Calculated results with some random noise added

formula & space group & system & theory & remark & result \\
\hline
hafnia & Pca2$_{1}$ & O vacancy neighboring an Y atom occupying a Hf lattice site & approximate HSE06 & - & E(-/3-) - E$_{VBM}$ 5.99 eV \\
HZO & Pc & H interstitial neighboring an O vacancy, ordered alloy structure & approximate HSE06 & the atom fills the vacancy & E(+/-) - E$_{VBM}$ 5.28 eV \\
α-quartz silica & - & H interstitial neighboring a C atom occupying an O lattice site & approximate HSE06 & the host may rearrange around C_O–H_i(-3); C_O–H_i(-3) may not be converged; at or just beyond a band edge in HSE06 & E(-/3-) - E$_{VBM}$ 8.51 eV \\
wurtzite GaN & P63mc & Zn on Ga's site next to a vacancy of Ga & approximate HSE06 & Zn_Ga–v_Ga(0) can rearrange into a lower defect; the host may rearrange around Zn_Ga–v_Ga(0); Zn_Ga–v_Ga can rearrange into a lower defect & E(0/-) - E$_{VBM}$ 1.43 eV \\
h-BN & P63/mmc & Al on B's site next to C on B's site & approximate HSE06 & - & E(0/-) - E$_{VBM}$ 4.32 eV \\
zinc-blende GaAs & F-43m & B on Ga's site next to Ga on As's site & approximate HSE06 & B_Ga–Ga_As(-2) can rearrange into a lower defect; B_Ga–Ga_As can rearrange into a lower defect & E(-/2-) - E$_{VBM}$ 0.7 eV \\
baddeleyite (zirconium dioxide) & - & O vacancy neighboring a Nb atom occupying a Zr lattice site & approximate HSE06 & - & E(3+/2+) - E$_{VBM}$ 3.11 eV \\
beta-silicon nitride & - & H interstitial neighboring the H interstitial & approximate HSE06 & - & E(0/2-) - E$_{VBM}$ 5.07 eV \\